Estimates, from a fitted model

For each compound: ML-estimated band gap [electron volts]; ML-estimated atomic volume [Å³]
Zr₀.₈₁Se₁.₉₉O₀.₀₁ 1.0 24.5
B₃CsO₇Ru 2.3 14.04
CrGe₂ 0.36 14.39
Be₃GaTe₉YZn₃ 1.4 26.7
CuIn₀.₂₇Ga₀.₇₃S₁.₅₇Se₀.₄₃ 1.9 20.1
KAlSe2 3.5 28.3
Tl3SbCl6 3.1 30.2
AgErEuS₃ 2.0 22.7
NdVSe2O8 2.7 13.59
Cd0.9Mg0.1Zn2O4 2.5 12.38
NaYCdSe3 2.5 26.1
Zr3V2O9 1.8 11.20
orthorhombic Mo₀.₉₉W₀.₀₁O₃ (Pnma) 3.0 12.76
Fe₀.₅Co₀.₅I₂O₆ 2.3 14.26
CsPbBr0.7Cl2.3 2.8 35.6
Ba₀.₇Sr₀.₃SnO₃ 3.6 13.72
Rb2Ag4Se3 1.0 26.0
InCuHg₀.₁Se₁.₉ 1.0 24.3
CuRbSc₂Se₄ 1.3 23.7
NaSc0.97Y0.03Te2 1.4 28.6
Ba₂HfO₆Pd 2.1 13.72
Al₅Hg₄S₁₂Sn 2.6 23.3
Ga₀.₈₅In₀.₁₅N 2.8 12.01
Nd₂O₁₀Ti₃Zn 3.3 11.91
rhombohedral Br₃GeY (R3̄) 2.8 31.6
DyGe₂In₇Li₄S₁₈ 2.8 22.3
Hg₀.₉₅Co₀.₀₅Se 0.73 27.5
Ba₂CuSi₃ 0.35 25.5
Rb2NaBiCl6 (Fm-3m) 3.2 30.6
CsSn0.31Ge0.69Br3 2.2 36.7
F₆TiZn 5.5 12.84
EuNa₂P₄Zn₄ 1.2 20.0